Output of a DFT surrogate for known or invented materials (not first-principles results)

formula, symmetry, functional, widest phonon gap [cm-1]
K2Cr2Se7, C2/c, ML-r2SCAN meta-GGA, 55
C8H12RuK2As12, R-3, ML-r²SCAN+rVV10, 1504
LiCaSiO3(OH), R3m, ML-r2SCAN meta-GGA, 1975
RbSc4Zr2B10O2, P-6m2, ML-r2SCAN meta-GGA, 56
Ga2Bi3O8, C2/m, ML-r2SCAN meta-GGA, 12
SrCa2S3, P2, ML-r²SCAN+rVV10, 0
ErCrO4, I4122, ML-r²SCAN+U, 258
CrGa3O6, P-1, ML-r2SCAN meta-GGA, 4
Cs2Si2S5, C2/c, ML-r²SCAN+rVV10, 104
MgRh2O4, Fd-3m, ML-r²SCAN+U, 38
In4Ti3O12, P1, ML-r2SCAN meta-GGA, 8
Pr2Nd4Cr9O36, Pc, ML-r²SCAN+U, 325
zinc aluminum selenide, Pm, ML-r²SCAN+rVV10, 49
disodium tetrafluoroberyllate, P2_1/c, ML-r2SCAN meta-GGA, 195
ScNi5Ge3Pd24Pt6, C2/c, ML-r2SCAN meta-GGA, 0
Ge8H12FeCs2N12, R-3, ML-r²SCAN+rVV10, 1808